Rough figures, taken from calculations and perturbed at random

approximate hybrid DFT (HSE06) predicts that the (Sn_Ga + H_i) complex in wurtzite gallium nitride in P63mc has a (+2/0) transition level above the valence band of 1.6 eV. approximate hybrid DFT (HSE06) predicts that the (C_Si + N_i) complex in 4H-silicon carbide in P63mc (remark: C_Si–N_i(0) can rearrange into a lower defect; C_Si–N_i can rearrange into a lower defect; N_i can rearrange into a lower defect) has a binding energy of the complex (neutral pair from neutral constituents, positive = bound) of 2.1 eV. approximate hybrid DFT (HSE06) predicts that the (Cl_O + Ti_Ga) complex in monoclinic gallium oxide has a binding energy of the complex ((Cl_O–Ti_Ga)^{+2} formed from Cl_O^{+1} + Ti_Ga^{+1}, positive = bound) of -0.74 eV. approximate hybrid DFT (HSE06) gives the (Nb_Sn + V_Sn) complex in tetragonal rutile tin dioxide (remark: Nb_Sn–v_Sn(+1) can rearrange into a lower defect; the host may rearrange around Nb_Sn–v_Sn(+1); Nb_Sn–v_Sn can rearrange into a lower defect; v_Sn(0) can rearrange into a lower defect; the host may rearrange around v_Sn(0); v_Sn can rearrange into a lower defect) a binding energy of the complex ((Nb_Sn–V_Sn)^{+1} formed from Nb_Sn^{+1} + V_Sn^{0}, positive = bound) of 1.27 eV. approximate hybrid DFT (HSE06) predicts that the (Zn_Ga + V_In) complex in monoclinic IGZO in P2/m (chemically ordered alloy) (remark: Zn_Ga–v_In(0) can rearrange into a lower defect; the host may rearrange around Zn_Ga–v_In(0); Zn_Ga–v_In can rearrange into a lower defect; the host may rearrange around v_In(0)) has a binding energy of the complex ((Zn_Ga–V_In)^{0} formed from Zn_Ga^{0} + V_In^{0}, positive = bound) of 0.48 eV. approximate hybrid DFT (HSE06) gives the (As_Si + Zr_Si) complex in α-quartz silica (remark: the host may rearrange around As_Si–Zr_Si(-1)) a (+1/-1) transition level above the valence band of 4.51 eV. approximate hybrid DFT (HSE06) predicts that Cl_i migration in cubic boron nitride in F-43m (zinc-blende, charge state -1) (remark: The final single points moved r2SCAN's barrier by +0.13 eV, so it depends on the k-points, or on which electronic state a run finds; At the highest saddle the closed shell isn't the lowest electronic state; If the spin changes on the way, to 2 unpaired electrons, the barrier in r2SCAN in the smaller cell could be as low as 2.69 eV) has a migration barrier in all three dimensions of 2.97 eV. approximate hybrid DFT (HSE06) gives the (Ti_Hf + V_O) complex in monoclinic hafnium oxide a (+1/0) donor level above the valence band of 4.55 eV. approximate hybrid DFT (HSE06) gives Ga on Hf's site next to Si on Hf's site in HfZrO4 in Pc (an ordered alloy) (remark: the host may rearrange around Ga_Hf–Si_Hf(+2); the host may rearrange around Ga_Hf(+1)) a binding energy of the complex ((Ga_Hf–Si_Hf)^{+2} formed from Ga_Hf^{+1} + Si_Hf^{+1}, positive = bound) of 0.71 eV. approximate hybrid DFT (HSE06) gives an Al_Sc center in bixbyite scandium oxide a (0/-1) acceptor level below the conduction band of 0.65 eV. approximate hybrid DFT (HSE06) predicts that O migration by the interstitial mechanism in GaAs in F-43m (zinc-blende, charge 0) has a migration barrier in all three dimensions of 1.92 eV. approximate DFT (r2SCAN) gives W_i migration in cubic SiGe in F-43m (ordered zinc-blende, charge state 0) (remark: At the highest saddle the closed shell isn't the lowest electronic state; If the spin changes on the way, to 2 unpaired electrons, the barrier in r2SCAN could be as low as 2.16 eV; If the spin changes on the way, to 2 unpaired electrons, the barrier in HSE06 could be as low as 2.18 eV; If the spin changes on the way, to 4 unpaired electrons, the barrier in r2SCAN in the smaller cell could be as low as 2.20 eV) a migration barrier in all three dimensions of 2.52 eV.